These calculated values have been blurred a little, so none is exact

- diamond cubic Si, Pt_Si-Sb_Si pair: approximate HSE06 binding energy (positive if they attract) (Pt_Si(-1) + Sb_Si(+1) → Pt_Si–Sb_Si(0)) 0.2 eV
- HfO2 (Pca21), La on Hf's site next to a vacancy of O: approximate HSE06 binding energy of the pair in charge state 0 1.23 eV
- InGaZnO4 (P2/m), complex of substitutional Si on the Ga sublattice and Si at a Ga site, an ordered alloy: approximate HSE06 binding energy with the Fermi level at the valence band's top 0.45 eV
- 4H-SiC (P6₃mc), Ge-for-Si substitution next to a vanadium-for-Si substitution: approximate HSE06 pair binding energy for Ge_Si⁰ + vanadium_Si⁰ → (Ge_Si-vanadium_Si)⁰ (positive means attraction) -0.14 eV
- germanium, nearest-neighbor pair of a H_i interstitial and arsenic at a germanium site: approximate HSE06 pair binding energy for a Fermi level at the valence band's top 0.12 eV
- α-GaN, substitutional O on the N sublattice beside Fe in place of one Ga atom: approximate HSE06 binding energy at E_F = the valence band's top -0.01 eV
- β-Ga2O3, substitutional S on the O site adjacent to C at a site normally held by O: approximate HSE06 (remark: C_O–S_O(+4) may not be converged; the host may rearrange around C_O–S_O(+4)) complex binding energy, C_O(+4) + S_O(0) → C_O–S_O(+4) -0.99 eV
- zinc-blende GaAs (F-43m), beryllium atom occupying a gallium site paired with silicon at an arsenic site: approximate HSE06 fixed-charge binding energy (q = -2) -0.32 eV
- α-Al2O3, extra O atom between lattice sites with Y occupying one Al site as its nearest neighbour: approximate HSE06 complex binding energy with E_F at mid-gap 0.63 eV
- Hf0.5Zr0.5O2 in hafnia's polar orthorhombic form, with Hf and Zr in alternate (001) planes, La occupying one Zr site as a nearest neighbour of Si substituting for Hf: approximate HSE06 stabilization energy of the pair in La_Zr(-1) + Si_Hf(+1) → La_Zr–Si_Hf(0) 0.91 eV
- beta-Si3N4, empty N lattice site immediately neighbouring the V_Si defect: approximate HSE06 (remark: v_Si(-4) may not be converged; v_Si can rearrange into a lower defect) equilibrium binding energy at the conduction band's bottom -1.07 eV
- Si2N2O (Cmc21), nearest-neighbor pair of a H_i interstitial and a B_Si substitution: approximate HSE06 (remark: B_Si–H_i(-2) is lower with its parts further apart) complex binding energy with E_F at the conduction band's bottom -0.86 eV
- quartz-type GeO2, complex of a N_O substitution and substitutional N on the O sublattice: approximate HSE06 (remark: the host may rearrange around N_O–N_O(+2)) binding energy (positive if they attract) (N_O(+1) + N_O(+1) → N_O–N_O(+2)) 3.6 eV